Estimated by a model fitted to DFT

rutile SnO2, Mn in place of one Sn atom paired with a Se atom occupying an O site / surrogate HSE06 (remark: shallow levels aren't counted) / position of the +3/+2 level above the VBM 0.8 eV
anatase TiO2, complex of substitutional C on the O sublattice and Nb substituting for Ti / surrogate HSE06 / binding energy of the neutral pair 0.74 eV
quartz (SiO2) (P3221), nearest-neighbour pair of an interstitial Cu atom and one N atom in place of a host O atom / estimated HSE06 / binding energy for N_O(0) + Cu_i(+1) → N_O–Cu_i(+1) 1.33 eV
c-In2O3, C on O's site next to a vacancy of In / estimated HSE06 (remark: shallow levels aren't counted) / transition level below conduction band (+5/+3) 1.28 eV
zinc-blende ZnS, nearest-neighbor pair of an extra, interstitial Be atom and the S vacancy / surrogate HSE06 (remark: shallow levels aren't counted) / (+4/+2) level measured from the valence band maximum 0.35 eV
BN (F-43m), interstitially diffusing Cu in charge state 0, zinc-blende / ML-predicted HSE06 / migration barrier 0.58 eV
4H-SiC, nearest-neighbor pair of S in place of one C atom and Au in place of one Si atom / estimated HSE06 / binding energy (Fermi level at the valence band's top) 0.9 eV
sapphire (Al2O3), Cd on Al's site next to Y on Al's site / estimated HSE06 (remark: shallow levels aren't counted) / thermodynamic 0/-1 level above the valence band 1.23 eV
HfZrO4 (Pc), complex of an As_Zr substitution and boron on the hafnium site, an ordered alloy / estimated HSE06 (remark: shallow levels aren't counted) / -2/-4 level below the conduction band minimum 0.75 eV
CdTe, Ru(i), q = +3, zinc-blende / ML-predicted HSE06 / rate-limiting migration barrier 0.93 eV
Ge-I, substitutional Bi on the Ge site adjacent to O substituting for Ge / estimated HSE06 (remark: shallow levels aren't counted) / location of ε(+1/0) above the valence band edge 0.49 eV
litharge-type SnO, Fe on Sn's site next to Si on O's site / ML-HSE06 (remark: shallow levels aren't counted) / ε(+1/0) measured down from the conduction band edge 0.15 eV